Approximate values: calculated results with some random noise added.

Property: energy difference ΔE (Al site in the bulk-like region of Al0.25Ga0.75As minus main interfacial site); system: scandium sitting on aluminum or gallium sites where the Al0.25Ga0.75As layer meets the underlying GaAs(001) (1.56×10¹⁴ per cm²); approximate r²SCAN value: 0.09 eV.
The approximate r²SCAN prediction for the dopant energy on the Si lattice site in the third Si atomic layer from the interface, relative to the primary interface site of the Si0.75Ge0.25/Si(110) heterojunction with Pb on an interfacial Ge or Si site (1.19×10¹⁴ per cm²) (remark: the alloy is an ordered stand-in) is -0.01 eV.
The approximate HSE value of the relative energy (Al site in the 2nd atomic layer of AlN vs. main interface site) for indium sitting on aluminum or gallium sites where the AlN layer meets the underlying GaN(0001) (2.85×10¹⁴ per cm²) is about 0.0 eV.
For Pb in place of Ge or Si at the interface of Si0.75Ge0.25 on Si(001) (1.69×10¹⁴ per cm²) (remark: the alloy is an ordered stand-in), the approximate r²SCAN substitutional impurity energy in the bulk of the silicon, referenced to the principal interfacial site is 0.0 eV.
In the approximate r²SCAN description of boron sitting on gallium or indium sites where the In0.25Ga0.75As layer meets the underlying GaAs(001) (1.56×10¹⁴ per cm²), the energy difference (Ga site in the 3rd atomic plane of GaAs minus main interface site) is 0.0 eV.
[approximate r²SCAN] The substitutional impurity energy in the bulk of the silicon, referenced to the principal interfacial site for the Si0.5Ge0.5/Si(110) heterojunction with Se on an interfacial Ge or Si site (1.19×10¹⁴ per cm²) (remark: the alloy is an ordered stand-in) is 0.1 eV.
Density functional theory with approximate r²SCAN puts the energy difference ΔE (Ge site in the bulk-like region of Si0.5Ge0.5 minus main interfacial site) for the Si0.5Ge0.5/Si(001) heterojunction with Se on an interfacial Ge or Si site (1.69×10¹⁴ per cm²) (remark: the alloy is an ordered stand-in) at about 0.09 eV.
Checked the approximate r²SCAN energy difference ΔE (In site in the bulk-like region of In0.5Ga0.5As minus main interfacial site) for germanium sitting on gallium or indium sites where the In0.5Ga0.5As layer meets the underlying InP(001) (1.43×10¹⁴ per cm²) and got -0.08 eV.
The ΔE (interface interstitial minus main interface site) for the GaAs/Ge(001) heterojunction with Cl incorporated interstitially at the interface (1.55×10¹⁴ per cm²) (remark: another sort of site lies lower), according to approximate r²SCAN, is about 0.0 eV.
For the Si0.5Ge0.5/Si(110) heterojunction with Al on an interfacial Ge or Si site (1.19×10¹⁴ per cm²) (remark: the alloy is an ordered stand-in), approximate r²SCAN gives the relative energy E_rel at the germanium site in the 1st atomic plane of Si0.5Ge0.5 (main interface site taken as zero) as about 0.0 eV.
Approximate r²SCAN puts the relative energy (Si site in the 2nd atomic layer of Si0.5Ge0.5 vs. main interface site) for the Si0.5Ge0.5/Ge(001) heterojunction with an interfacial Ge or Si atom replaced by As (1.55×10¹⁴ per cm²) (remark: the alloy is an ordered stand-in) at 0.14 eV.
We consider the In0.5Al0.5As/In0.5Ga0.5As(001) heterojunction with an interfacial Te_As defect (1.44×10¹⁴ per cm²), for which the approximate HSE energy difference ΔE (As site in the bulk-like region of In0.5Ga0.5As minus main interfacial site) is 0.0 eV.
Checked the approximate HSE substitutional impurity energy in the bulk of the silicon, referenced to the principal interfacial site for the Si0.5Ge0.5/Si(001) heterojunction with In on an interfacial Ge or Si site (1.69×10¹⁴ per cm²) (remark: the alloy is an ordered stand-in) and got 0.34 eV.
The substitutional impurity energy in the first atomic plane of silicon, referenced to the principal interfacial site obtained with approximate r²SCAN for the Si0.5Ge0.5/Si(111) heterojunction with Sn on an interfacial Ge or Si site (1.95×10¹⁴ per cm²) (remark: the alloy is an ordered stand-in) is about 0.00 eV.
Approximate HSE energy difference ΔE (Ga site in the bulk-like region of GaN minus main interfacial site) for cadmium sitting on aluminum or gallium sites where the Al0.25Ga0.75N layer meets the underlying GaN(0001) (2.85×10¹⁴ per cm²): 0.00 eV.
